Q: What does ML-r²SCAN give for rhombohedral Bi$_3$Sb [R3m]?
A: The smallest intraband plasma frequency is 1.43 eV.

Task: estimate the ML-r²SCAN result for rhombohedral LaNiCu$_2$Al$_4$ [R$\bar{3}$m].
Answer: Im(ε) at 633 nm 17.6

Q: What does ML-r²SCAN give for tetragonal Ti$_3$As$_2$Pd [P4/mmm]?
A: The bulk modulus is 138 GPa.

Task: estimate the ML-r²SCAN result for tetragonal Ca$_4$Pt$_3$Ag [P4/mmm].
Answer: R(633 nm) 72.8 %

Task: estimate the ML-r²SCAN result for rhombohedral Hf$_2$SiAl$_3$ [R$\bar{3}$m].
Answer: volume-normalized absorption cross section of a small nanosphere in water (400–700 nm) 10.2 μm²/μm³

Q: What does ML-r2SCAN+rVV10 shifted to the HSE06 gap give for monoclinic Al$_2$InTeHC$_2$S [Cc]?
A: The ideal PCE at 0.5 μm absorber thickness (direct transitions only) is 13.4 %.

Task: estimate the ML-r2SCAN+rVV10 result for triclinic Sn$_{16}$H$_{22}$Fe$_3$N$_2$O$_{20}$As$_4$ [P$\bar{1}$].
Answer: lateral contraction ratio ν 0.276

Q: What does ML-r²SCAN give for tetragonal Sc$_5$Au$_4$Ga [P4/mmm]?
A: The visible light transmission (VLT) through a 10 nm film is 41.9 %.